At the ML-r²SCAN level, CCl3F (Pbca, No. 61) (at T = 300 K) shows an isotopically pure lattice thermal conductivity of 0.70 W/(m K).
At the ML model of the study of adsorption in HSE06 (starting from r²SCAN's structures) level, the (110) surface plane of LaPd2Sn (Fm-3m, No. 225) shows an adsorption energy of H by HSE06 of -0.50 eV.